Formula; Symmetry; Case; Theory; Result
beta-HfNCl; -; -; ML-r²SCAN+rVV10; E_form -2.22 eV per atom
Y-Pt-Ga compound Y2Pt6Ga; #12; (11-1)-oriented surface; an ML model of the study of adsorption in HSE06+D4 (starting from r²SCAN's structures); HSE06+D4 adsorption energy of hydrogen -0.86 eV